| compound | symmetry | functional | highest polar longitudinal optical phonon frequency [1/cm] |
|---|---|---|---|
| Sn₁₁GeSe₂₄ | P3̄m1 | ML-r2SCAN | 247 |
| Te₆MoW₃Se₂ | P2/c | ML-r²SCAN and r²SCAN+rVV10 | 289 |
| lanthanum oxide | P31c | ML-r2SCAN | 543 |
| C₁₃H₁₄N₂O₂ | P1̄ | ML-r2SCAN | 3315 |
| SrGdAgTe₂Se | Cmcm | ML-r²SCAN+rVV10 and r²SCAN | 181 |
| BaCo2(PO4)2 | P21/c | ML-r²SCAN+U and HSE06 | 1177 |
| BaSnSi3O9 | P-6c2 | ML-PBEsol+U | 1112 |
| Sr₅MnS₆ | C2/m | ML-r²SCAN+rVV10 and r²SCAN | 300 |